bilayer V3TeI7 / ML-r2SCAN+rVV10 (remark: this method failed a lab check) / work of separation W_sep 0.233 J/m²